Estimates, from a fitted model

Columns: ML-estimated heat of formation [eV/atom]; ML-estimated room-temperature thermal conductivity [W/mK]; ML-estimated highest optical mode frequency [THz]
CoAg2SI2 is -0.31 0.424 9.76
ScBr3 (scandium(III) bromide) (P63/m, #176) is -2.0 1.64 8.50
Ba3W2SeO11 is -2.6 1.62 29.0
NiPb is -0.04 38.8 6.38
LaCl2 (lanthanum(II) chloride) is -2.5 3.23 7.26
Sm6RuS3I15 is -1.6 0.55 7.88
Sr6Al2Mo4O17 is -2.8 3.32 24.1
F2S3 is -0.8 1.63 19.5
Rb4Tl2Mo3O12 is -2.0 1.01 26.9
Cs3Pr2C3O9 is -2.4 1.23 42.2
In7Mg3 is -0.12 62 5.35
GdH5Se2O8 is -1.5 1.27 63.7
GdTe0.1Co0.9O2.968 is -2.6 3.73 19.7
TmMg2 is -0.10 21.4 7.38
CuI2 (copper diiodide) (C2/m, #12) is -0.22 1.44 5.73
POBr is -1.1 2.93 29.7
Mo13O34 is -1.9 5.3 29.7
Rb2LiYCl6 is -2.5 0.87 8.98
Ti4Ge is -0.40 10.1 9.42
Fe2S is -0.32 3.15 11.8
ZrAl0.54Pd2.46 is -0.9 10.8 8.34
PrB2 is -0.56 28.2 19.3
Sn2OBr2 is -1.1 0.73 17.2
NdGaSe3 is -1.5 0.93 7.76
Sr0.1Hg4.9Cl2O4 is -0.63 1.09 16.8
SrF3 is -3.2 2.00 13.5
ZrI4 (zirconium(IV) iodide) is -1.0 0.75 7.03
TbEr2 is -0.09 8.2 3.90
V2Cu (I4/mmm, #139) is 0.04 26.6 9.82
Sr2DySBr5 is -2.3 0.72 7.79
Ir5Sn3 is -0.19 12.2 6.67
AgBrO2F2 (Cmcm, #63) is -0.56 0.55 22.3